BaNiIn4 (Cmcm) | ML-r2SCAN (remark: without LO-TO splitting) | top optical phonon 192 cm⁻¹
a-As–Sb–Te–Se (16 at.% As, 12 at.% Sb, 16 at.% Te and 56 at.% Se) | ML-r2SCAN+D3 (remark: a learned potential made the glass) | formation energy 0.0 eV/atom